{"formula": "NbGa3 on Si(111)", "xc": "ML-r2SCAN with HSE06 band edges", "remark": "this method failed a lab check", "electron barrier [eV]": 0.5}
{"formula": "Cu2As in contact with β-Ga2O3(100)", "xc": "ML-r2SCAN with HSE06 band edges", "remark": "this method failed a lab check", "electron barrier [eV]": 0.9}
{"formula": "IrSn2 in contact with InAlP2(001)", "xc": "ML-r2SCAN with HSE06 band edges", "remark": "this method failed a lab check", "electron barrier [eV]": 1.2}
{"formula": "ScRu on AlGaN2(000-1)", "xc": "ML-r2SCAN with HSE06 band edges", "remark": "this method failed a lab check", "electron barrier [eV]": 1.6}